Estimates for ideal, clean interfaces

RuO₂(101) (P4₂/mnm)/Ag₄SiO₄(110) (P4₂/n) junction / ML-estimated r2SCAN+rVV10 (remark: this method failed a lab check: work of separation) / ideal work of separation (W_sep) 1.1 J/m^2
KPrO₂(10-14) (R-3m)/Lu₂O₃(100) (Ia-3) junction / ML-estimated r2SCAN+rVV10 / ideal work of separation (W_sep) 1.2 J/m^2
Ce(111) on Ga2O3(010) (β-gallia structure) / ML-estimated r2SCAN+rVV10 (remark: this method failed a lab check: a work of adhesion's change between two substrates) / separation work 3.2 J/m^2
OsAl₂(001) (I4/mmm)/AcOCl(001) (P4/nmm) junction / ML-estimated r2SCAN+rVV10 / ideal work of separation (W_sep) 0.6 J/m^2